Estimated by a model fitted to DFT

[estimated HSE] MgO, (Ge_Mg–La_Mg) defect complex (remark: shallow levels aren't counted): transition level above valence band (+1/-1) = 5.56 eV
[surrogate HSE] monoclinic ZrO2, (S_O–Sr_Zr) defect complex (remark: shallow levels aren't counted): transition level above valence band (0/-2) = 2.46 eV
[ML-HSE] rutile SnO2 (space group P42/mnm, No. 136), (Cl_O–In_Sn) defect complex (remark: shallow levels aren't counted): transition level above valence band (+3/+1) = 0.1 eV
[estimated HSE] wurtzite AlN (space group P63mc), Zr on Al's site next to interstitial C (remark: shallow levels aren't counted): transition level above valence band (+2/+1) = 1.53 eV